crystal  space group  system  method  remark  result
Mg3O4Zn  P-43m  lithium at the magnesium position  ML-DD-RSH-CAM  further charges may be stable  transition level above valence band (+1/0) 1.55 eV
Co0.95B0.05 glass  -  -  ML-DFT-r2SCAN  a learned potential made the glass  density 8.76 g/cm³
BGd2Hf3NbO18Ta2  Pc  -  ML-DFT-r2SCAN  -  mean lattice thermal conductivity with one isotope of each element at 300 K by the Boltzmann equation in r2SCAN 2.37 W/(m K)
CsSe6Ta3  P-62m  -  ML-r2SCAN+rVV10  -  shear modulus 20.0 GPa
Fe8IrTi3  I4/mmm  -  ML-DFT-r2SCAN  -  energy of formation -0.24 eV/atom
junction between AlSb0.375P0.625 and GaSb0.4375P0.5625, (001) orientation, at the in-plane lattice constant of GaAs  -  -  ML-HSE06 with spin–orbit coupling  this method failed a lab check  hole barrier from the first layer into the second -0.39 eV
junction between Sr0.5Ba0.5HfO3 and SrSn0.75Zr0.25O3, (001) orientation, at the in-plane lattice constant of SrSnO3  -  -  an ML model of a dielectric-dependent hybrid with spin–orbit coupling  this method failed a lab check  hole barrier from the first layer into the second 0.17 eV
ZnAl2Te4  I-4  Cr on Zn's site  ML-DFT-HSE06  further charges may be stable  transition level above valence band (+1/0) 0.18 eV
Al6Ba3P14Sr6  P-1  -  ML-r2SCAN+rVV10  -  mean lattice thermal conductivity with one isotope of each element at 300 K by the Boltzmann equation in r2SCAN 2.06 W/(m K)
(110)-oriented CoGa surface  P213  -  ML-DFT-r2SCAN  -  work function 4.74 eV
germanium  Im-3m  Si as a dilute alloying solute  ML-DFT-r2SCAN  -  heat of solution from its element 0.37 eV
amorphous Ga0.65In0.16Zn0.09Hf0.1O1.505  -  -  ML-r2SCAN+rVV10  a learned potential made the glass  density 6.07 g/cm³
Cd2O3Sr  Cmcm  nitrogen at the oxygen position  ML-DD-RSH-CAM  further charges may be stable  transition level above valence band (0/-1) 2.40 eV
(100)-oriented FeHfLuO5 surface  C2/c  -  ML-DFT-r2SCAN  -  ionization energy 5.78 eV
B14Ir2Ni5  Cmcm  -  ML-DFT-r2SCAN  -  bulk modulus 270 GPa
double-layer Ta2Hf3Te5  -  -  ML-r2SCAN+rVV10  this method failed a lab check  work of separation 0.419 J/m²
CuRh5S8  F-43m  -  ML-DFT-HSE06  -  electronic permittivity 16.7
(010)-oriented Ba2CaO6Pt3 surface  Fmmm  -  ML-DFT-r2SCAN  -  surface energy 0.94 J/m2
MgPd2Sn2  P-3m1  -  ML-DFT-r2SCAN  -  estimated band gap 0.00 eV
(100)-oriented Ag3Bi2Cs3 surface  C2/m  -  ML-RPBE  -  adsorption energy of C by RPBE 4.51 eV
iron diselenide  Pnnm  -  ML-DFT-r2SCAN  -  electronic permittivity 17.4
amorphous In0.7W0.18Zn0.12O1.71  -  -  ML-r2SCAN with HSE06's shift  a learned potential made the glass; this method failed a lab check  estimated Tauc gap 3.13 eV
Fe4Mo3O15  R3  -  ML-r2SCAN+U  -  hole mass 14.3 m_e
Fd-3m Ge(100) on P42/mnm MgF2(100)  -  -  ML-r2SCAN+rVV10 with HSE06 band edges  -  valence offset (film less substrate) 6.87 eV